# Properties predicted by machine learning for known or invented materials (not first-principles results)

Task: estimate the ML-r2SCAN+U shifted to the HSE06 gap result for Fr4RbTiRhF11 [I4/mmm].
Answer: Abbe number 62.2